Surrogate-model predictions

formula; theory; remark; ideal work of separation [J m-2]
I4/mmm HfH2(112) on P-3m1 Co2AlSi2(0001); estimated r2SCAN+rVV10; -; 2.63
monoclinic titanium monoxide (201)/cubic nickel monoaluminide (110) junction; estimated r2SCAN+rVV10; -; 2.32
Pnma Pt2Ge3(100) on Pm-3n Mo3Ge(111); estimated r2SCAN+rVV10; -; 4.12
CsCl-type TmTl (100)/orthorhombic AlGaN₂ (100) [wurtzite (11-20)] junction; estimated r2SCAN+rVV10; this method failed a lab check: work of separation; 3.27
tetragonal tin (101)/tetragonal CuMnAs (100) junction; estimated r2SCAN+rVV10; -; 1.53
I4/mcm Ta2Ni(110) on Cmcm CrB(010); estimated r2SCAN+rVV10; -; 5.53
tetragonal manganese aluminum (001)/rhombohedral KHoS₂ (10-14) junction; estimated r2SCAN+rVV10; this method failed a lab check: work of separation; 1.49
fluorite-type praseodymium dihydride (111)/cubic ScPt₃ (100) junction; estimated r2SCAN+rVV10; -; 3.17
tetragonal thorium oxytelluride (001)/monoclinic arsenic telluride (100) junction; estimated r2SCAN+rVV10; -; 0.24
tetragonal titanium aluminide (110)/cubic potassium chloride (100) junction; estimated r2SCAN+rVV10; this method failed a lab check: work of separation; 0.28
tetragonal molybdenum disilicide (001)/rhombohedral RbHoS₂ (11-20) junction; estimated r2SCAN+rVV10; this method failed a lab check: work of separation; 1.02
tetragonal Ti₄O₅ (101)/trigonal CaCd₂P₂ (10-11) junction; estimated r2SCAN+rVV10; this method failed a lab check: work of separation; 1.84
hexagonal LiPd (10-11)/hexagonal lanthanum (0001) junction; estimated r2SCAN+rVV10; -; 2.07
P-31c Ti3O(10-10) on P-6m2 ZrTe(10-11); estimated r2SCAN+rVV10; -; 2.69
Fd-3m LaRh2(111) on Pm-3m PrHg(111); estimated r2SCAN+rVV10; -; 3.19
orthorhombic platinum silicide (101)/1T-PtTe₂ (0001) junction; estimated r2SCAN+rVV10; -; 1.12
barium tungstate (101) (scheelite type) covered by silver (001); estimated r2SCAN+rVV10; this method failed a lab check: a work of adhesion's change between two substrates; 0.49
Mn5Si3-type Y₅Si₃ (10-10)/orthorhombic zinc monoantimonide (010) junction; estimated r2SCAN+rVV10; this method failed a lab check: work of separation; 2.31
Pa-3 RuTe2(111) on R-3m RbHoS2(10-14); estimated r2SCAN+rVV10; -; 0.47
α-Al (110)/trigonal Ge₂As₂Te₅ (0001) junction; estimated r2SCAN+rVV10; this method failed a lab check: work of separation; 0.67
cubic praseodymium hexaboride (111)/hexagonal titanium diboride (0001) junction; estimated r2SCAN+rVV10; -; 4.16
bcc molybdenum (111)/rhombohedral NaHoS₂ (0001) junction; estimated r2SCAN+rVV10; this method failed a lab check: work of separation; 1.37
P63/mmc Tm(0001) on Cmcm TiSi2(010); estimated r2SCAN+rVV10; -; 3.72
hexagonal aluminum nitride (11-20)/orthorhombic silicon disulfide (100) junction; estimated r2SCAN+rVV10; -; 0.43